Estimates, from a fitted model

# ML-estimated band gap [eV]
Cu1.8Se0.92Te0.08, 1.3
CsPbI0.6Br2.4, 2.3
Co2.51Zn0.49O4, 1.7
Mg0.15Cd2.85Se3O10, 4.5
Ru2KPO11, 1.7
Nd1.94Pr0.06CuO4, 1.7
K0.8Rb0.2CdB3O6, 3.7
W7Cu3S19, 1.2
Sn0.28Ge0.72Te, 0.52
CsZr0.3W1.7O6, 3.5
Ag2ZnGeSe4, 1.6
CsHf0.79W1.21O6, 3.6
Cs2SnBr4.42Cl1.58, 3.3
NiPAs, 0.52
PRuSe, 1.1
Li2MgSiS4, 4.2